{"compound": "AlPtCd", "space_group": "#194", "system": "(21-30) surface", "method": "ML-r²SCAN", "work function [eV]": 4.42}
{"compound": "Sr2Au2Ge", "space_group": "#12", "system": "(11-1) surface", "method": "ML-r²SCAN", "work function [eV]": 2.63}
{"compound": "YAuSi2", "space_group": "Fd-3m", "system": "(100) surface", "method": "ML-r²SCAN", "work function [eV]": 4.17}
{"compound": "Ti4MoC4N", "space_group": "#166", "system": "(0001) surface", "method": "ML-r2SCAN+rVV10", "work function [eV]": 4.97}
{"compound": "ErSc3Si2", "space_group": "#74", "system": "(011) surface", "method": "ML-r²SCAN", "work function [eV]": 3.24}
{"compound": "Ba2SiAg2Sn", "space_group": "#3", "system": "(10-1) surface", "method": "ML-r²SCAN", "work function [eV]": 2.77}
{"compound": "LaPd3Al2", "space_group": "Cmcm", "system": "(131) surface", "method": "ML-r²SCAN", "work function [eV]": 3.83}
{"compound": "Cu2Ir3Pd", "space_group": "#194", "system": "(10-11) surface", "method": "ML-r²SCAN", "work function [eV]": 5.03}
{"compound": "Al4Ag", "space_group": "#87", "system": "(231) surface", "method": "ML-r²SCAN", "work function [eV]": 4.16}
{"compound": "Ti5Nb15Si4", "space_group": "#189", "system": "(30-32) surface", "method": "ML-r²SCAN", "work function [eV]": 3.83}
{"compound": "AcPtPb", "space_group": "#194", "system": "(11-22) surface", "method": "ML-r²SCAN", "work function [eV]": 3.33}
{"compound": "AgAu5Ga", "space_group": "#123", "system": "(101) surface", "method": "ML-PBEsol", "work function [eV]": 4.76}